These calculated values have been blurred a little, so none is exact

β-Si3N4, silicon-titanium pair (Si_N–Ti_Si) by approximate HSE06 (remark: some electrons of Si_N–Ti_Si(-3) may be the host's own) → binding energy (positive if they attract) (Si_N(-1) + Ti_Si(-2) → Si_N–Ti_Si(-3)) -0.46 eV